Q: What does ML-r²SCAN+rVV10 give for R-3m CdCN2(01-12) on P4/nmm CuMnAs(001) (remark: this method failed a lab check)?
A: The work of separation is 1.40 J/m2.

Q: What does ML-r²SCAN+rVV10 give for Ag3Sn(100) on ZrTe2(0001) (remark: this method failed a lab check)?
A: The work of separation is 0.56 J/m2.